These calculated values have been blurred a little, so none is exact.

Next is Mg_i diffusion in tetragonal SnO (+2 charge state) (remark: r2SCAN's barrier changed by +0.50 eV from the smaller supercell to the larger, so it may not be converged in the cell's size), where approximate HSE puts the E_m (3D) at about 1.38 eV.
Modelling Cu migration by the vacancy mechanism in ZrN (Fm-3m, rock-salt, on Zr's site, paired with a vacancy of Zr) with approximate r²SCAN, one finds that the E_m (3D) is 3.18 eV.
Within the approximate r²SCAN approximation, the E_m along [1 2 -1] for W_i diffusion in rhombohedral AlLaO3 (+2 charge state, unpaired electrons: 2) (remark: If the spin changes on the way, to 0 unpaired electrons, the barrier in r2SCAN could be as low as 1.05 eV, or lower if opposite spins part; If the spin changes on the way, to 0 unpaired electrons, the barrier in HSE06 could be as low as 1.02 eV, or lower if opposite spins part) takes the value about 0.96 eV.
In this work, the E_m (3D) for Ru_i diffusion in tetragonal TiSrO3 (+4 charge state, unpaired electrons: 2) (remark: The search reached its limit of time before it had tried every likely hop, so a lower path is likelier than usual; The test that the top is a first-order saddle didn't settle) at the approximate HSE level is about 0.8 eV.
System: Be_i diffusion in α-quartz SiO2 (+2 charge state); functional: approximate r²SCAN; E_m along [0 0 1]: 0.4 eV.
System: Li_i diffusion in 3C-SiC (+1 charge state); functional: approximate r²SCAN; E_m (3D): 1.87 eV.
Approximate HSE barrier to migration along the (0 0 1) plane for Be_i diffusion in bulk 2H-WS2 (+2 charge state): 1.13 eV.
Here the E_m (3D) for Pd_i diffusion in garnet Al5Y3O12 (+2 charge state) is given by approximate r²SCAN as 1.3 eV.
The approximate r²SCAN prediction for the E_m (3D) of Sn_i diffusion in 3C-SiC (+2 charge state) (remark: The final single points moved r2SCAN's barrier by +0.29 eV, so it depends on the k-points, or on which electronic state a run finds; In r2SCAN another form that isn't compact lies up to 0.3 eV below the one that the barrier counts from; At the lowest form or the saddle a carrier is only weakly bound, and spreads over much of the supercell; At the highest saddle the closed shell isn't the lowest electronic state) is 3.49 eV.
The E_m (3D) that approximate HSE assigns to Cu_i diffusion in ZnTe (+1 charge state) is 0.37 eV.
